ML-r²SCAN gives Dy9Ti26Mo5As6N16 (P-4m2) (remark: 4f levels left out) an estimated band gap E_g of 0.00 eV.

ML-r²SCAN with HSE06's shift predicts that amorphous Bi22.3Al19O52.3N6.5 (remark: a learned potential made the glass; this method failed a lab check) has an estimated optical band gap (Tauc) of 3.19 eV.

ML-r²SCAN+rVV10 with HSE06 band edges predicts that I-42d ZnSnAs2(110) on P3221 SiO2(10-10) has a valence-band edge of ZnSnAs2 above that of SiO2 of 3.63 eV.

ML-r²SCAN+rVV10 with HSE06 band edges predicts that I41md NbP(001) on P212121 KAs(001) (remark: this method failed a lab check) has an electron injection barrier of 0.57 eV.

ML-r²SCAN+U predicts that NiAc2Mo2O10 (P-1) has a hole mass of 4.0 m₀.

ML-r²SCAN predicts that the (10-11) surface of Sc6RhO12 (R-3) has an E_vac − E_VBM of 6.57 eV.

ML-r²SCAN gives Cu3HgSe4 (P-43m) an E_form of -0.17 eV atom⁻¹.

ML-r²SCAN+rVV10 gives monoclinic HfSe3 (10-1) with a hexagonal WC (10-10) overlayer (remark: this method failed a lab check) an interfacial work of separation of 0.87 J/m2.